Values estimated by a neural network for materials that may not exist (not first-principles results).

[ML-r²SCAN+rVV10] FrFeS2 (C2/c), neutral Fe vacancy, Fe-rich: ΔEf = 3.5 eV
[ML-r2SCAN] Nd6Zr3Ta21Zn5 (R-3m), neutral Ta vacancy, Ta-rich: ΔEf = 1.6 eV
[ML-r²SCAN+rVV10] TlNaS (Pnma), neutral V_{Na} defect, Na-rich: ΔEf = 2.5 eV
[ML-r2SCAN] W2NbZrC4 (P-3m1), neutral V_{C} defect, C-rich: ΔEf = -0.2 eV
[ML-r2SCAN] In2Cu2O5 (C2), neutral V_{O} defect, O-rich: ΔEf = 2.8 eV
[ML-r²SCAN+rVV10] MoBSe (P-3m1), neutral V_{Mo} defect, Mo-rich: ΔEf = 4.3 eV
[ML-r2SCAN] schafarzikite-type zinc antimonite, neutral V_{Zn} defect, Zn-rich: ΔEf = 5.7 eV
[ML-r2SCAN] Sn4Y5 (Cmce), neutral V_{Y} defect, Y-rich: ΔEf = 2.5 eV
[ML-r2SCAN] Nb2HfSi2 (P4/mbm), neutral V_{Nb} defect, Nb-rich: ΔEf = 3.5 eV
[ML-r2SCAN] TaTi2N2 (Cmce), neutral V_{N} defect, N-rich: ΔEf = 3.3 eV
[ML-r2SCAN] WNb5Ta2 (I4/mmm), neutral V_{Ta} defect, Ta-rich: ΔEf = 3.1 eV
[ML-r²SCAN+rVV10] molybdic anhydride (Pnma), neutral V_{Mo} defect, Mo-rich: ΔEf = 11.7 eV
[ML-r²SCAN+rVV10] Ba2Zn2Bi2O (P63/mmc), neutral Zn vacancy, Zn-rich: ΔEf = 1.2 eV
[ML-r2SCAN] Sn2BeZnN4 (I-4), neutral V_{Zn} defect, Zn-rich: ΔEf = 4.9 eV
[ML-r2SCAN] In6Cu7Co (R-3m), neutral V_{Cu} defect, Cu-rich: ΔEf = 0.0 eV
[ML-r2SCAN] MgSc3In2 (P-3m1), neutral In vacancy, In-rich: ΔEf = 2.6 eV